Output of a DFT surrogate:

According to ML-r²SCAN+rVV10 with HSE06 band edges, the V_N defect in monoclinic S17H17NO4Zn in C2 (remark: further charges may be stable) has a transition level above valence band (+1/0) of 0.9 eV.
At the ML-HSE06 hybrid DFT level, the Li_i defect in triclinic C15H16BrNO5 in P-1 (remark: further charges may be stable) shows a transition level above valence band (+1/0) of 2.7 eV.
At the ML-r²SCAN+rVV10 with HSE06 band edges level, the V_Cl defect in monoclinic TaCl4 in C2/m (remark: further charges may be stable) shows a transition level above valence band (+1/0) of 1.4 eV.
At the ML-HSE06 hybrid DFT level, the La_Sc defect in hexagonal Sc2O2S in P63/mmc (remark: further charges may be stable) shows a transition level above valence band (+1/0) of 0.0 eV.
According to ML-r²SCAN with HSE06 band edges, the V_O defect in tetragonal Pb6Gd2La4Se6O15 in I-4c2 (remark: further charges may be stable) has a transition level above valence band (+1/0) of 1.2 eV.
At the ML-DD-RSH-CAM level, the Cl_O defect in tetragonal Mg3SiO5 in P4/nmm (remark: further charges may be stable) shows a transition level above valence band (+1/0) of 7.9 eV.
At the ML-HSE06 hybrid DFT level, Se on Gd's site in NaGdPo2 in R-3m (remark: further charges may be stable) shows a transition level above valence band (+1/0) of 0.4 eV.
At the ML-HSE06 hybrid DFT level, the O_N defect in rhombohedral Ba2NH in R-3m (remark: further charges may be stable) shows a transition level above valence band (+1/0) of 1.9 eV.
According to ML-HSE06 hybrid DFT, Cl on Se's site in Ac2CuSbTe2Se3 in Pnma (remark: further charges may be stable) has a transition level above valence band (+1/0) of 1.1 eV.
According to ML-r²SCAN with HSE06 band edges, the La_Ga defect in orthorhombic Al2GaCuO5 in Pmmm (remark: further charges may be stable) has a transition level above valence band (+1/0) of 0.5 eV.
At the ML-r²SCAN with HSE06 band edges level, the Au_O defect in beta-CaB4O7 (remark: further charges may be stable) shows a transition level above valence band (+1/0) of 3.4 eV.
According to ML-r²SCAN with HSE06 band edges, the F_S defect in monoclinic HfCsS2F in P21/m (remark: further charges may be stable) has a transition level above valence band (+1/0) of 2.8 eV.
At the ML-HSE06 hybrid DFT level, the Cu_Be defect in orthorhombic BeHgS2 in Pna21 (remark: further charges may be stable) shows a transition level above valence band (+1/0) of 0.2 eV.
According to ML-DD-RSH-CAM, interstitial H in ZnV2O6 in C2/m (remark: further charges may be stable) has a transition level above valence band (+1/0) of 2.1 eV.
According to ML-r²SCAN with HSE06 band edges, the N_Al defect in tetragonal AlBiN2 in I-42d (remark: further charges may be stable) has a transition level above valence band (+1/0) of 1.3 eV.
At the ML-r²SCAN with HSE06 band edges level, the O_i defect in orthorhombic WSc2O6 in P212121 (remark: further charges may be stable) shows a transition level above valence band (+1/0) of 1.6 eV.